Predictions of a model fitted to DFT for possibly hypothetical materials (not calculations)

Crystal & Symmetry & Case & Theory & Remark & Result \\
\hline
ThAl$_{2}$CaO$_{6}$ & P2$_{1}$/m & (100) surface & ML-r²SCAN & - & ΔE$_{ads}$(H$_{2}$O) at the r²SCAN level -1.04 eV \\
ScW2N5 & P21/c & - & ML-r²SCAN & - & ΔH$_{f}$ -0.82 eV per atom \\
a-SiMgO$_{x}$ (Si:Mg = 88:12) & - & - & ML-HSE & a learned potential made the glass & predicted band gap (tail states included) 5.84 eV \\
Pd$_{5}$Ag$_{3}$InCd$_{3}$Ca$_{4}$ & I4/mmm & - & ML-HSE & - & predicted energy gap 0.00 eV \\
amorphous Al$_{0.7}$Sc$_{0.3}$O$_{1.5}$/Si$_{3}$Ge interface & - & - & ML-r2SCAN with hybrid band edges & a learned potential made the glass; this method failed a lab check & conduction band offset (Al$_{0.7}$Sc$_{0.3}$O$_{1.5}$ minus Si$_{3}$Ge) 2.02 eV \\
dizinc titanate (Zn$_{2}$TiO$_{4}$) & Imm2 & - & ML-r2SCAN+rVV10 & - & Tr(κ$_{L}$)/3 of the isotopically pure material at 300 K (BTE, r2SCAN functional) 8.2 W/(m K) \\
PdCu$_{3}$/ZnTe(110) contact & - & - & ML-r2SCAN with HSE06 band edges & this method failed a lab check & E$_{c}$ − E$_{F}$ at the interface 1.12 eV \\
P4/nmm SnO(001) on I4/mmm Na2HgO2(110) & - & - & ML-r2SCAN+rVV10 with HSE06 band edges & - & barrier height for holes going from SnO to Na$_{2}$HgO$_{2}$ 1.71 eV \\